Surrogate-model predictions

With ML-estimated r²SCAN+rVV10, we obtain for Pt2B(10-10) on top of WN(0001) a work of separation of 5.39 J/m2.
Calculations on a Pt(001) coating on wurtzite-type ZnO(11−20) with ML-estimated r²SCAN+rVV10 (remark: this method failed a lab check: a work of adhesion's change between two substrates) yield a work of separation of 1.65 J/m2.
With ML-estimated r²SCAN+rVV10, we obtain for P63/mmc LaSeF(0001) on I4/mmm Sr4As2O(101) a work of separation of 1.18 J/m2.
With ML-estimated r²SCAN+rVV10, we obtain for K2PtCl6(100) on top of CdO(100) a work of separation of 0.27 J/m2.
With ML-estimated r²SCAN+rVV10, we obtain for Pca21 ZrO2(110) on P42/nmc HfO2(001) a work of separation of 2.25 J/m2.
With ML-estimated r²SCAN+rVV10, we obtain for CoGe2(111) on top of tetragonal YSi2(101) a work of separation of 2.23 J/m2.
With ML-estimated r²SCAN+rVV10, we obtain for Ni(100) on top of bixbyite-type Pr2O3(100) (remark: this method failed a lab check: work of separation) a work of separation of 1.74 J/m2.
With ML-estimated r²SCAN+rVV10, we obtain for Mg(0001) on top of ScPt3(111) a work of separation of 2.87 J/m2.
With ML-estimated r²SCAN+rVV10, we obtain for P21/m Ir4Si5(10-1) on P21/m MoTe2(001) a work of separation of 1.15 J/m2.
Calculations on Cmc21 WP2(021) on Fm-3m TiN(100) with ML-estimated r²SCAN+rVV10 yield a work of separation of 1.68 J/m2.
With ML-estimated r²SCAN+rVV10, we obtain for Mo2N(001) on top of ThP(100) a work of separation of 2.71 J/m2.
With ML-estimated r²SCAN+rVV10, we obtain for Ag2O(100) on top of BAs(110) a work of separation of 1.35 J/m2.
Calculations on MnPt(101) on top of FeP2(010) with ML-estimated r²SCAN+rVV10 (remark: this method failed a lab check: work of separation) yield a work of separation of 2.83 J/m2.
Calculations on Nb2B3(111) on top of TiTc(110) with ML-estimated r²SCAN+rVV10 yield a work of separation of 4.35 J/m2.
With ML-estimated r²SCAN+rVV10, we obtain for Fm-3m K2S(111) on R-3c Ga2O3(10-11) a work of separation of 1.41 J/m2.
Calculations on a V(110) coating on wurtzite-type AlN(10−10) with ML-estimated r²SCAN+rVV10 (remark: this method failed its lab check) yield a work of separation of 3.11 J/m2.
With ML-estimated r²SCAN+rVV10, we obtain for a Cu3Au(111) coating on Ti-ended 312 MAX-type Ti3AlC2(0001) (remark: this method has passed no lab check, and failed one on pairs that react) a work of separation of 4.02 J/m2.
Calculations on TbAs(100) on top of Hf(10-10) with ML-estimated r²SCAN+rVV10 yield a work of separation of 2.43 J/m2.
With ML-estimated r²SCAN+rVV10, we obtain for Fm-3m LuS(100) on Cm AlGa3N4(010) [wurtzite (11-20)] (remark: this method failed a lab check: work of separation) a work of separation of 2.25 J/m2.
With ML-estimated r²SCAN+rVV10, we obtain for Cu6Sn5(100) on top of polar orthorhombic ZrO2(110) (remark: this method failed a lab check: work of separation) a work of separation of 0.98 J/m2.
Calculations on IrSi(011) on top of Hf(10-11) with ML-estimated r²SCAN+rVV10 yield a work of separation of 4.46 J/m2.
With ML-estimated r²SCAN+rVV10, we obtain for MgIn2S4(100) on top of Bi2OS2(001) a work of separation of 0.32 J/m2.
Calculations on ErAs(100) on top of Nb5Te4(110) with ML-estimated r²SCAN+rVV10 yield a work of separation of 0.7 J/m2.
Calculations on YCuS2(100) on top of ε-GaSe(0001) with ML-estimated r²SCAN+rVV10 yield a work of separation of 0.27 J/m2.
Calculations on SmRh(100) on top of TiN(100) with ML-estimated r²SCAN+rVV10 yield a work of separation of 2.62 J/m2.
With ML-estimated r²SCAN+rVV10, we obtain for Mo2B(211) on top of TaB2(0001) a work of separation of 5.69 J/m2.
Calculations on a TiAl(101) coating on B-ended aluminium diboride-type ScB2(0001) with ML-estimated r²SCAN+rVV10 (remark: this method has passed no lab check, and failed one on pairs that react) yield a work of separation of 5.6 J/m2.
With ML-estimated r²SCAN+rVV10, we obtain for Fm-3m LaS(100) on C2/m Ga4GeO8(20-1) (remark: this method failed a lab check: work of separation) a work of separation of 1.17 J/m2.
Calculations on HoHg(111) on top of VRh3(100) with ML-estimated r²SCAN+rVV10 yield a work of separation of 3.75 J/m2.
Calculations on MgTe2(100) on top of t-ZrO2(001) with ML-estimated r²SCAN+rVV10 yield a work of separation of 0.68 J/m2.
Calculations on HoRh(110) on top of Pt2Ge3(100) with ML-estimated r²SCAN+rVV10 yield a work of separation of 3.03 J/m2.
Calculations on P21/c Sr2B2O5(001) on P63mc ZnO(10-10) with ML-estimated r²SCAN+rVV10 yield a work of separation of 1.51 J/m2.